Compound, Space group, System, Method, Result
Sc2SnS, R3m, (21-31) surface, ML-RPBE, adsorption energy of OH by RPBE -1.69 eV
Y3Bi2Te6 (0001), R-3m, -, ML-RPBE, adsorption energy of H by RPBE 0.75 eV
TiRuO4 (101), Cmmm, -, ML-RPBE, adsorption energy of H by RPBE -0.78 eV
IrTe2, I4/mmm, (001) surface, an ML model of the study of adsorption in HSE06+D4 (starting from r²SCAN's structures), adsorption energy of N by HSE06+D4 2.18 eV
Y2IrGa (100), Pnma, -, an ML model of the study of adsorption in HSE06 (starting from r²SCAN's structures), adsorption energy of CO by HSE06 -2.22 eV
nickel monosilicide (011), Pnma, -, an ML model of the study of adsorption in HSE06+D4 (starting from r²SCAN's structures), adsorption energy of S by HSE06+D4 -1.15 eV
NiAsTe (100), Pnma, -, ML-RPBE, adsorption energy of OOH by RPBE 4.18 eV
Fe4Al3 (20-21), P3, -, "ML-BEEF-vdW, on RPBE's structures", adsorption energy of CO by BEEF-vdW -1.67 eV
Mg5ZnIn6 (101), Immm, -, ML-RPBE, adsorption energy of OOH by RPBE 2.66 eV
RbNiAs, P4/nmm, (113) surface, an ML model of the study of adsorption in HSE06+D4 (starting from r²SCAN's structures), adsorption energy of C by HSE06+D4 3.87 eV
Ti4GeC2Bi (20-21), P-6m2, -, ML-r²SCAN, adsorption energy of H by r2SCAN -0.48 eV
PaUOs4 (110), F-43m, -, "ML-BEEF-vdW, on RPBE's structures", adsorption energy of H by BEEF-vdW -0.66 eV
GdSbO4 (010), Cmmm, -, an ML model of the study of adsorption in HSE06 (starting from r²SCAN's structures), adsorption energy of OH by HSE06 2.00 eV
MgCu2 (210), Pnma, -, ML-RPBE, adsorption energy of OH by RPBE -0.88 eV
HfSc3 (20-23), P6/mmm, -, "ML-BEEF-vdW, on RPBE's structures", adsorption energy of H by BEEF-vdW -1.04 eV
SrTa2Ir2, I4/mmm, (001) surface, ML-r²SCAN, adsorption energy of H by r2SCAN -0.59 eV
Tc3Ge2As, Pnma, (100) surface, an ML model of the study of adsorption in HSE06 (starting from r²SCAN+rVV10's structures), adsorption energy of S by HSE06 -1.57 eV
HoGaNi9Se6, C222, (201) surface, ML-RPBE, adsorption energy of H by RPBE -0.21 eV
WNi9In2 (110), P4/mmm, -, an ML model of the study of adsorption in HSE06 (starting from r²SCAN's structures), adsorption energy of Cl by HSE06 -1.76 eV
MoGeSi (101), P4/nmm, -, ML-r²SCAN, adsorption energy of H by r2SCAN -0.45 eV
RbScS2, P63/mmc, (10-11) surface, an ML model of the study of adsorption in HSE06 (starting from r²SCAN's structures), adsorption energy of NH3 by HSE06 -0.86 eV
Pr2Al3Ge4 (0001), P-6m2, -, ML-RPBE, adsorption energy of C by RPBE 3.02 eV
ZrNi (150), Cmcm, -, ML-RPBE, adsorption energy of OH by RPBE -1.69 eV
SrVRuAs2, I-4m2, (001) surface, ML-RPBE, adsorption energy of OH by RPBE -1.17 eV